Q: What does ML-r2SCAN give for Co deposited on CdS(10-10)?
A: The interface energy is 1.8 J/m².

Task: estimate the ML-r2SCAN result for monoclinic YbTaO4 in P2/c.
Answer: electronic permittivity by r2SCAN 4.7

Q: What does ML-r2SCAN+rVV10 with HSE06 band edges give for Ga(010) bonded to Al2SiO5(001) (andalusite type)?
A: The electron barrier is 3.3 eV.

Task: estimate the ML-HSE06 + SOC result for In0.25Ga0.75As0.25Sb0.75/GaAs on GaSb(001) (remark: this method failed a lab check).
Answer: electron barrier from the first layer into the second -0.3 eV

Q: What does ML-r2SCAN+rVV10 give for cubic Mg3AsN in Pm-3m?
A: The electron effective mass is 0.3 electron masses.

Task: estimate the ML-r2SCAN+rVV10 result for amorphous S73Zr21Sn6 oxide (remark: a learned potential made the glass).
Answer: formation energy -2.2 eV/atom

Q: What does ML-RPBE give for an orthorhombic Y4LiTe3(201) slab in Cmmm?
A: The adsorption energy of H by RPBE is -0.5 eV.

Q: What does ML-r2SCAN give for V2CAs in P63/mmc?
A: The phonon-limited resistivity at 300 K is 27 μΩ cm.